Estimates for ideal, clean interfaces

{"formula": "Pnnm PtGe2 (101) with a Cmmm Nb5B6 (010) overlayer", "xc": "estimated r2SCAN+rVV10", "work of separation [J/m²]": 3.91}
{"formula": "I4/mmm Cs2HgO2 (110) with a P-3m1 Hf2N2S (0001) overlayer", "xc": "estimated r2SCAN+rVV10", "work of separation [J/m²]": 0.96}
{"formula": "Cu(111) on TiO2(101) (anatase structure)", "xc": "estimated r2SCAN+rVV10", "remark": "this method failed a lab check: a work of adhesion's change between two substrates", "work of separation [J/m²]": 0.74}
{"formula": "P6_3/mmc Tc (10-11) with an Imm2 Cu2SnTe3 (121) overlayer", "xc": "estimated r2SCAN+rVV10", "work of separation [J/m²]": 2.66}
{"formula": "Cmcm BaPdS2 (110) with a Pm-3m Sc3InN (110) overlayer", "xc": "estimated r2SCAN+rVV10", "remark": "this method failed a lab check: work of separation", "work of separation [J/m²]": 2.34}
{"formula": "Cmcm TaB (001) with a P6_3/mmc Dy (0001) overlayer", "xc": "estimated r2SCAN+rVV10", "work of separation [J/m²]": 3.51}
{"formula": "P6_3/mmc LaSeF (0001) with a P6_3/mmc Cr2AlC (0001) overlayer", "xc": "estimated r2SCAN+rVV10", "remark": "this method failed a lab check: work of separation", "work of separation [J/m²]": 1.19}
{"formula": "P6_3/mmc Zr3Al3C5 (0001) with an I4/mmm Y2BiO2 (101) overlayer", "xc": "estimated r2SCAN+rVV10", "work of separation [J/m²]": 1.58}
{"formula": "I4/mmm Pr2O2Te (101) with a R-3m Pt3Te4 (0001) overlayer", "xc": "estimated r2SCAN+rVV10", "remark": "this method failed a lab check: work of separation", "work of separation [J/m²]": 0.57}
{"formula": "Y (0001)/ScN (001) interface", "xc": "estimated r2SCAN+rVV10", "remark": "this method failed its lab check", "work of separation [J/m²]": 1.72}
{"formula": "F-43m GaAs (111)B with a R-3m Pt3Te4 (0001) overlayer", "xc": "estimated r2SCAN+rVV10", "remark": "this method failed a lab check: work of separation", "work of separation [J/m²]": 0.51}
{"formula": "Cmcm La3TaO7 (001) with a Fm-3m LaN (100) overlayer", "xc": "estimated r2SCAN+rVV10", "work of separation [J/m²]": 1.96}
{"formula": "Pnma NiGe(011) on Fm-3m CaSe(100)", "xc": "estimated r2SCAN+rVV10", "remark": "this method failed a lab check: work of separation", "work of separation [J/m²]": 0.62}
{"formula": "Fm-3m Al(100) on Pna21 BeSiN2(100)", "xc": "estimated r2SCAN+rVV10", "remark": "this method failed a lab check: work of separation", "work of separation [J/m²]": 2.08}
{"formula": "P6_3/mmc AgCoO2 (0001) with a Fm-3m Au (110) overlayer", "xc": "estimated r2SCAN+rVV10", "remark": "this method failed a lab check: work of separation", "work of separation [J/m²]": 2.61}
{"formula": "Pm-3m UO3 (110) with a Cmc2_1 K2S3 (100) overlayer", "xc": "estimated r2SCAN+rVV10", "work of separation [J/m²]": 0.96}
{"formula": "Pm-3m YPt3 (100) with a P6_3/mmc Cd (0001) overlayer", "xc": "estimated r2SCAN+rVV10", "work of separation [J/m²]": 2.9}
{"formula": "Pnma Sr2Si (001) with a Fm-3m TaC (100) overlayer", "xc": "estimated r2SCAN+rVV10", "remark": "this method failed a lab check: work of separation", "work of separation [J/m²]": 1.01}
{"formula": "F-43m CuI (110) with an I4/m Hf5Te4 (100) overlayer", "xc": "estimated r2SCAN+rVV10", "remark": "this method failed a lab check: work of separation", "work of separation [J/m²]": 0.54}
{"formula": "Fm-3m HoTe(100) on P63/mmc MnSb(10-10)", "xc": "estimated r2SCAN+rVV10", "work of separation [J/m²]": 0.95}
{"formula": "Pa-3 MgSe2 (110) with a F-43m BN (110) overlayer", "xc": "estimated r2SCAN+rVV10", "work of separation [J/m²]": 0.73}
{"formula": "P6_3/mmc WS2 (0001) with a Pm-3m LaSn3 (111) overlayer", "xc": "estimated r2SCAN+rVV10", "remark": "this method failed a lab check: work of separation", "work of separation [J/m²]": 0.48}
{"formula": "P63/mmc Hf(0001) on P21212 Pd7Se4(110)", "xc": "estimated r2SCAN+rVV10", "work of separation [J/m²]": 4.16}
{"formula": "Fm-3m RaF2 (111) with an Im-3m K (111) overlayer", "xc": "estimated r2SCAN+rVV10", "remark": "this method failed a lab check: work of separation", "work of separation [J/m²]": 0.26}